Estimates for ideal, clean interfaces

ML-estimated r2SCAN+rVV10 gives rhombohedral RbNdO$_{2}$ (0001) with an α-Ta (110) overlayer (remark: this method failed a lab check: work of separation) an ideal work of separation of 0.42 J/m^2.